{"formula": "TiS on top of F-terminated diamond(110)", "xc": "ML-r2SCAN with HSE06 band edges", "remark": "this method failed a lab check", "electron barrier [eV]": 0.8}
{"formula": "SrMgSbF", "sg": "P4/nmm", "case": "Al on Mg's site", "xc": "ML-r2SCAN with HSE06 band edges", "remark": "further charges may be stable", "transition level above valence band (+1/0) [eV]": 1.7}
{"formula": "MgS₁₋ₓSeₓ (x = 0.5625)/Ge heterojunction (substrate: MgS₀.₅Se₀.₃₇₅Te₀.₁₂₅(001))", "xc": "ML-HSE06 + spin-orbit coupling", "remark": "this method failed a lab check", "electron barrier from the first layer into the second [eV]": -0.7}
{"formula": "amorphous Si13Ge11Sb7Se69", "xc": "ML-r2SCAN+rVV10", "remark": "a learned potential made the glass", "Young's modulus [GPa]": 13}
{"formula": "NASICON-type SrZr₄P₆O₂₄", "case": "Dy substitutional on Zr", "xc": "ML-r2SCAN with HSE06 band edges", "remark": "further charges may be stable; 4f levels left out", "transition level above valence band (0/-1) [eV]": 1.5}
{"formula": "ScCa₄AsSe₄", "sg": "I4/mmm, tetragonal", "case": "(001) surface", "xc": "ML-r²SCAN", "ionization potential [eV]": 3.8}
{"formula": "Sn₂Zn₂AsP₃", "sg": "C2, monoclinic", "case": "Li substitutional on Zn", "xc": "ML-DD-RSH-CAM", "remark": "further charges may be stable", "transition level above valence band (0/-1) [eV]": 0.0}
{"formula": "crystalline CuPt/a-Al₂O₃", "xc": "ML-r²SCAN", "remark": "a learned potential made the glass", "unrelaxed work of separation [J/m²]": 1.1}
{"formula": "RhBi₂ on top of BAs(110)", "xc": "ML-r²SCAN", "interface energy [J/m²]": 1.1}
{"formula": "Sc₂Zn₃N₄", "sg": "P6₃/mmc, hexagonal", "case": "(112̄3) surface", "xc": "ML-r²SCAN", "surface energy [J/m²]": 1.5}
{"formula": "TbZr8SbAs7Ir7", "sg": "R3", "xc": "ML-r2SCAN+rVV10", "remark": "4f levels left out", "predicted band gap [eV]": 0.8}
{"formula": "amorphous Ga–Ge–Sb–Se (14 at.% Ga, 6 at.% Ge, 21 at.% Sb and 59 at.% Se)", "xc": "ML-r2SCAN+D3", "remark": "a learned potential made the glass", "formation energy [eV/atom]": -0.3}